an ML model of a dielectric-dependent hybrid with spin–orbit coupling gives PbHfO3/KTa0.25Nb0.75O3 on SrZr0.25Ti0.75O3(001) (remark: this method failed a lab check) a hole barrier from PbHfO3 into KTa0.25Nb0.75O3 of 0.86 eV.
ML-r²SCAN with HSE06's shift gives a-La22.1Hf19.6O30.3N28 (remark: a learned potential made the glass; this method failed a lab check) a predicted Tauc bandgap Eg of 3.08 eV.
ML-r²SCAN+U predicts that triclinic B2Ca3O16Sc6 (space group P-1) has an αV/3 at 300 K of 7.3 ×10⁻⁶ K⁻¹.
ML-r2SCAN gives cubic F6K2LiLu (space group Fm-3m) a predicted bandgap of 7.49 eV.
ML-r²SCAN+U predicts that tetragonal CrF5Sr (space group I4/mmm) has a hole effective mass of 15.8 m_0.
ML-r²SCAN+rVV10 gives monoclinic Cs2S6Th3 (space group C2/m) a bulk modulus K of 36.2 GPa.
ML-r²SCAN with HSE06 band edges predicts that interstitial H in Nb2Pd3Se8 (space group Pbam) (remark: further charges may be stable) has a (+1/0) thermodynamic transition level above the valence band edge of 0.87 eV.
ML-r2SCAN gives orthorhombic Co6Nb5Pt (space group Immm) a predicted bandgap of 0.00 eV.